LiCaGe2 (space group Pnma) by ML-r2SCAN → largest principal plasma frequency 4.08 eV
C2/m TaAs2(20-1) on Cmc21 K2S3(010), fit 3 by ML-r2SCAN+rVV10 with HSE06 band edges (remark: this method failed a lab check) → hole Schottky barrier 1.18 eV
LiMgSnO₂(BO₃) (space group P4/mmm) by ML-HSE06 → predicted minimum direct band gap 4.60 eV
Sb2Te3CO2 (space group Pca21) by ML-r2SCAN+rVV10 → frequency of the highest longitudinal optical (LO) mode at the Γ point 1645 cm-1